Estimated by a model fitted to DFT

When a DyH2(110) [Fm-3m]/Ba2HfS4(110) [I4/mmm] stack is calculated with ML-estimated r²SCAN+rVV10 (remark: this method failed a lab check: work of separation), the interfacial work of separation is 0.98 J m⁻².

When Im-3m Cr(111) on P63/mmc Cr2AlC(0001) is calculated with ML-estimated r²SCAN+rVV10, the interfacial work of separation is 4.57 J m⁻².